amorphous Ta44Te39Al17 oxynitride with 40% N
functional: ML-HSE06
remark: a learned potential made the glass
predicted electronic gap counting tail states: 2.8 eV

amorphous Ge39Si21Te40
functional: ML-HSE06
remark: a learned potential made the glass
predicted band gap E$_g$ excluding band-tail states: 1.4 eV

amorphous Ga$_{0.72}$Ti$_{0.28}$O$_{1.64}$
functional: ML-r2SCAN
remark: a learned potential made the glass
predicted electronic gap counting tail states: 3.2 eV

amorphous S$_{0.55}$As$_{0.25}$Ga$_{0.2}$
functional: ML-r2SCAN+D3
remark: a learned potential made the glass
predicted band gap E$_g$ excluding band-tail states: 1.8 eV

amorphous Ge20Si7Se58Te15
functional: ML-r2SCAN+D3
remark: a learned potential made the glass
predicted band gap E$_g$ excluding band-tail states: 1.6 eV

amorphous Se$_{0.53}$S$_{0.28}$Si$_{0.17}$Te$_{0.02}$
functional: ML-r2SCAN+D3
remark: a learned potential made the glass
predicted band gap E$_g$ excluding band-tail states: 2.0 eV

amorphous germanium magnesium oxynitride (Ge$_{0.81}$Mg$_{0.19}$O$_{1.455}$N$_{0.237}$)
functional: ML-r2SCAN
remark: a learned potential made the glass
predicted electronic gap counting tail states: 2.9 eV

amorphous silicon tantalum oxynitride (Si$_{0.58}$Ta$_{0.42}$O$_{1.199}$N$_{0.674}$)
functional: ML-r2SCAN
remark: a learned potential made the glass
predicted electronic gap counting tail states: 2.4 eV

amorphous Si$_{0.73}$Sr$_{0.27}$O$_{1.73}$
functional: ML-r2SCAN
remark: a learned potential made the glass
predicted electronic gap counting tail states: 4.3 eV

amorphous Ti58Mg24Si18 oxide
functional: ML-r2SCAN
remark: a learned potential made the glass
predicted electronic gap counting tail states: 3.0 eV

amorphous silicon tantalum oxynitride (Si$_{0.85}$Ta$_{0.15}$O$_{1.458}$N$_{0.411}$)
functional: ML-HSE06
remark: a learned potential made the glass
predicted electronic gap counting tail states: 3.6 eV

amorphous S66La28Ti6 oxynitride with 36% N
functional: ML-HSE06
remark: a learned potential made the glass
predicted electronic gap counting tail states: 3.4 eV

amorphous silicon magnesium oxynitride (Si$_{0.57}$Mg$_{0.43}$O$_{0.992}$N$_{0.386}$)
functional: ML-r2SCAN
remark: a learned potential made the glass
predicted electronic gap counting tail states: 3.4 eV

amorphous silicon tantalum aluminum oxynitride (Si$_{0.8}$Ta$_{0.11}$Al$_{0.09}$O$_{1.112}$N$_{0.599}$)
functional: ML-r2SCAN
remark: a learned potential made the glass
predicted electronic gap counting tail states: 2.6 eV

amorphous Sb34Al28Mg23Y15 oxynitride with 6% N
functional: ML-r2SCAN
remark: a learned potential made the glass
predicted electronic gap counting tail states: 3.0 eV

amorphous As$_{0.47}$Se$_{0.46}$S$_{0.07}$
functional: ML-r2SCAN+D3
remark: a learned potential made the glass
predicted band gap E$_g$ excluding band-tail states: 1.7 eV

amorphous Ge22Ga19Se59
functional: ML-HSE06
remark: a learned potential made the glass
predicted band gap E$_g$ excluding band-tail states: 2.3 eV

amorphous Si45Al34Sr21 oxide
functional: ML-HSE06
remark: a learned potential made the glass
predicted electronic gap counting tail states: 5.5 eV

amorphous As49Sc33Al18 oxynitride with 35% N
functional: ML-HSE06
remark: a learned potential made the glass
predicted electronic gap counting tail states: 3.6 eV

amorphous As77Ta14Y9 oxynitride with 30% N
functional: ML-HSE06
remark: a learned potential made the glass
predicted electronic gap counting tail states: 3.2 eV

amorphous Al$_{0.5}$Y$_{0.24}$Si$_{0.14}$Sc$_{0.12}$O$_{1.57}$
functional: ML-r2SCAN
remark: a learned potential made the glass
predicted electronic gap counting tail states: 4.4 eV

amorphous Si$_{0.63}$Al$_{0.28}$Mg$_{0.09}$O$_{1.77}$
functional: ML-r2SCAN
remark: a learned potential made the glass
predicted electronic gap counting tail states: 4.6 eV

amorphous silicon aluminum titanium oxynitride (Si$_{0.89}$Al$_{0.08}$Ti$_{0.03}$O$_{1.193}$N$_{0.511}$)
functional: ML-HSE06
remark: a learned potential made the glass
predicted electronic gap counting tail states: 3.6 eV

amorphous yttrium tantalum oxynitride (Y$_{0.63}$Ta$_{0.37}$O$_{1.034}$N$_{0.557}$)
functional: ML-HSE06
remark: a learned potential made the glass
predicted electronic gap counting tail states: 3.7 eV